Approximate values from a learned model

Compound & Symmetry & System & Theory & Remark & Result \\
\hline
orthorhombic Sr$_2$Y$_2$Se$_5$ & #55 & (010) surface plane & ML-r2SCAN & - & ionization energy 4.62 eV \\
Au4InSb & Cm & - & ML-r2SCAN & - & plasma frequency 5.70 eV \\
monoclinic Cu$_3$NiO(VO$_4$)$_2$ & #14 & Cu–Ni antisite pair, charge: 0 & ML-r2SCAN+U & - & energy to exchange two nearby atoms 0.34 eV \\
triclinic C$_9$H$_{10}$ISbO$_4$S & #2 & - & ML-r2SCAN+rVV10 & - & hole mass 4.7 m_e \\
rhombohedral Sr$_3$(BO$_3$)$_2$ & #167 & - & ML-r2SCAN & without LO-TO splitting & top optical phonon 1263 cm-1 \\
amorphous Si69Bi31 oxynitride with 26% N & - & - & ML-r2SCAN with HSE06's shift & a learned potential made the glass; this method failed a lab check & predicted Tauc gap 3.73 eV \\
tetragonal MnCo$_3$Ga$_2$ & #129 & - & ML-r2SCAN & - & energy of formation -0.21 eV/atom \\
cubic VWCr$_2$ & #225 & W–Cr antisite pair, charge: 0 & ML-r2SCAN & - & energy to exchange two nearby atoms 0.24 eV \\
2L-HfS$_2$ & - & - & ML-r2SCAN+rVV10 & this method failed a lab check & work of separation 0.273 J/m² \\
cubic ZnBe$_3$Te$_4$ & #215 & Ni-for-Zn substitution & ML-HSE06 & further charges may be stable & transition level above valence band (0/-1) 1.21 eV \\
scandium trialuminide (111)/hafnium oxide (001) (baddeleyite structure) stack & - & - & ML-r2SCAN+rVV10 with HSE06 band edges & - & electron barrier 1.34 eV \\
orthorhombic Ca$_2$SnO$_4$ & #55 & - & ML-r2SCAN+rVV10 & - & shear modulus 73 GPa \\
cesium bromide (110) on top of tin dioxide (100) & - & - & ML-r2SCAN+rVV10 with HSE06 band edges & - & valence offset (film less substrate) 0.97 eV \\
WSiRh2 & I4/mmm & - & ML-r2SCAN & - & plasma frequency 5.22 eV \\
boron phosphide (110) contacted by titanium nitride (100) & - & - & ML-r2SCAN+rVV10 with HSE06 band edges & this method failed a lab check & electron barrier 1.21 eV \\
orthorhombic CsTaUO$_6$ & #74 & - & ML-r2SCAN & - & energy of formation -3.13 eV/atom \\
a-Sn$_{0.16}$Ge$_{0.18}$Te$_{0.66}$ & - & - & ML-r2SCAN with HSE06's shift & a learned potential made the glass; this method failed a lab check & predicted Tauc gap 0.32 eV \\
a-Si$_{0.43}$Al$_{0.2}$Y$_{0.2}$Ta$_{0.17}$O$_{1.885}$ & - & - & ML-HSE06 & a learned potential made the glass & predicted gap with tail states 5.29 eV \\
olivine Mg$_2$GeO$_4$ & - & Al-for-Ge substitution & ML-r2SCAN with HSE06 band edges & further charges may be stable & transition level above valence band (0/-1) 2.00 eV \\
orthorhombic C$_{12}$H$_{11}$Br$_3$OS & #38 & - & ML-r2SCAN+rVV10 & - & hole mass 5.5 m_e \\
tetragonal TaSn$_3$ & #139 & Sn interstitial migration, path: the easiest & ML-r2SCAN on a learned potential's paths & - & migration barrier 0.38 eV \\
hexagonal CoPd$_2$Cu & #187 & (10-11) surface plane & ML-r2SCAN & - & work function 4.69 eV \\
cubic La$_3$Ga$_3$Ir$_4$Ru$_2$Pt$_3$ & #198 & - & ML-r2SCAN & - & shear modulus 50 GPa \\
amorphous Ta92Si8 oxide & - & - & ML-r2SCAN+rVV10 & a learned potential made the glass & density 7.04 g/cm³ \\
monoclinic Zn$_2$Au$_4$SO$_7$ & #5 & - & ML-r2SCAN+U & - & shear modulus 21.2 GPa \\
tetragonal ordered CdSn$_{0.5}$Si$_{0.5}$As$_2$ & #82 & Sb-for-Sn substitution, in the growth that favours it most & ML-r2SCAN+rVV10 with HSE06 band edges & further charges may be stable & formation energy with Fermi level in mid gap 0.51 eV \\
rhodium(001)/carbon(110) (diamond structure) stack & - & - & ML-r2SCAN+rVV10 with HSE06 band edges & - & electron barrier 4.10 eV \\
calcium iodide (0001)/neodymium oxybromide (001) & - & - & ML-r2SCAN+rVV10 & this method failed a lab check & work of separation 0.20 J/m² \\
hexagonal LaMgZn & #189 & - & ML-r2SCAN & - & bulk modulus 46.0 GPa \\
orthorhombic LiTa$_2$O$_4$N & #63 & - & ML-HSE06 & - & predicted band gap 3.97 eV \\
Ge3O4 & P42/mbc & - & ML-DD-r2SCANH with spin-orbit coupling & - & predicted band gap 3.88 eV \\
monoclinic Y$_6$AgSe$_5$ & #12 & - & ML-r2SCAN & - & bulk modulus 74 GPa \\